Learned estimates of DFT results for known or invented materials

When the (201) surface of MnAu2Ga in Pnma is calculated with ML-r²SCAN, the work function is 4.54 eV.
When La3Au4 (12-32) in R-3 is calculated with ML-r²SCAN, the work function is 3.00 eV.